Estimates, from a fitted model

ML-estimated mean atomic volume [Å³]:
NiCeC2O6F (No. 15) = 11.0
CeO0.2F0.8BiS2 = 22
Na10S4Al3 = 25
Rb3Yb2W3As3O18 = 15.8
Cs3Sr3Cl7.69Br0.31OH = 30
Na2HgGeSe4 (I-4) = 26
TeAsOCl2S2F5 = 20
As0.92Ta0.08OF = 16.8
N6IrSr4 = 16.8
C5F2H3I2NSn = 18.0
LaMoClO4 = 16.5
H2Cr4O11 = 12.3
GdSb0.93P0.07RuO = 18.3
SrGa2Ir3 = 17.6
Cs2MgO2 (P21/c) = 22
ErCu2Si2 = 15.5
Fe2Co2Bi2O9 = 12.8
BaZr0.89Y0.11O2.95 = 15.0
AlFeC5Cl3O5 = 19.1
SrSbIr (No. 216) = 25
S7Sb8Rh9 = 18.2
K2MnAs4O12 = 14.5
Ca3CrRhO6 = 11.7
Rb2SrSi3S8 (No. 19) = 26